Li2NiPt3 (space group P-62m)
functional: ML-DFT-r2SCAN
modulus of rigidity (G): 64 GPa

NdMg2Ni (space group Cmcm)
functional: ML-DFT-r2SCAN
modulus of rigidity (G): 26.4 GPa